Estimated by a model fitted to DFT

Formula  Space group  System  Theory  Remark  Transition level above valence band (+2/+1) [eV]
cubic yttrium oxide  #206  iron substituting for yttrium adjacent to interstitial fluorine  ML-HSE06  shallow levels aren't counted  0.24